Estimates, from a fitted model

For each compound: ML-estimated Debye temperature [K]; ML-estimated volume per atom [Å³]; ML-estimated highest zone-centre phonon frequency [cm⁻¹]
P6/mmm Ce<sub>15.7</sub>Ta<sub>0.6</sub>Co<sub>67.8</sub>Cu<sub>15.85</sub>Pt<sub>0.05</sub> | 319 13.81 312
Ag<sub>16</sub>GeP<sub>2</sub>Se<sub>16</sub>Sr | 144 23.4 348
LaCu0.2K0.2Te2 | 190 32.2 186
tin indium telluride Sn<sub>0.26</sub>In<sub>0.74</sub>Te (Fm-3m) | 158 30.8 109
V-Zn compound V<sub>2</sub>Zn | 439 13.97 300
Eu-Al-Rh compound EuAl<sub>15</sub>Rh<sub>3</sub> | 420 17.22 413
Li<sub>0.3</sub>Ta<sub>0.95</sub>As<sub>0.05</sub>S<sub>2</sub> | 261 18.54 449
yttrium nickel arsenide YNiAs | 332 18.12 232
Ir0.04W0.96 | 369 15.74 250
Pm-3n Cr0.82Ru0.18 | 510 12.45 314
Zr-Pt-Sn compound ZrPt<sub>2</sub>Sn | 189 17.77 168
bismuth antimonide Bi<sub>0.98</sub>Sb<sub>0.02</sub> | 120 34.9 104
zinc manganese selenide Zn<sub>0.31</sub>Mn<sub>0.69</sub>Se | 221 24.0 230
Eu-In-Bi compound Eu<sub>5</sub>In<sub>4</sub>Bi<sub>5</sub> (P4nc) | 144 31.3 147
potassium osmium phosphide KOs<sub>2</sub>P<sub>2</sub> | 248 19.63 483
Dy-Eu-Rh compound Dy<sub>0.3</sub>Eu<sub>0.7</sub>Rh<sub>2</sub> | 223 17.75 222
BReTa | 433 12.36 567
BaLi0.2Ag1.8PbO4 | 224 16.49 602
Sc-Al-Ni compound ScAlNi | 407 15.98 344
GaGeTe3 | 181 29.8 300
praseodymium molybdenum phosphide PrMoP<sub>3</sub> | 395 18.52 440
Tb-Nb-V compound TbNbV | 190 20.7 260
Mg2SiAlO5 | 794 9.88 1007
Bi<sub>3</sub>O<sub>2</sub>Se<sub>3</sub> | 169 22.3 406